Estimates for ideal, clean interfaces

I4/mmm NbPd3(101) on R-3 SbI3(01-12) by estimated r2SCAN+rVV10 (remark: this method failed a lab check: work of separation) → ideal work of separation (W$_{sep}$) 2.45 J m-2
Cmcm ZrSi2(010) on Pnnm FeAs2(101) by estimated r2SCAN+rVV10 (remark: this method failed a lab check: work of separation) → ideal work of separation (W$_{sep}$) 3.02 J m-2
P63/mmc Pt2B(0001) on Fm-3m Cs2TeBr6(111) by estimated r2SCAN+rVV10 (remark: this method failed a lab check: work of separation) → ideal work of separation (W$_{sep}$) 0.6 J m-2
KMgH$_3$(110)/CuInSe$_2$(110) interface by estimated r2SCAN+rVV10 → ideal work of separation (W$_{sep}$) 0.98 J m-2
Rh(001)/MoO$_2$(−101) by estimated r2SCAN+rVV10 (remark: this method has passed no lab check, and failed one on pairs that react) → separation work 2.24 J m-2
R-3c Zr3O(10-11) on Fd-3m Si(100) by estimated r2SCAN+rVV10 (remark: this method failed a lab check: work of separation) → ideal work of separation (W$_{sep}$) 3.51 J m-2
Pd$_3$Te$_2$(021)/Ti$_3$Al(0001) interface by estimated r2SCAN+rVV10 → ideal work of separation (W$_{sep}$) 3.45 J m-2
Pd$_2$B(010)/Sr$_4$As$_2$O(001) interface by estimated r2SCAN+rVV10 (remark: this method failed a lab check: work of separation) → ideal work of separation (W$_{sep}$) 1.96 J m-2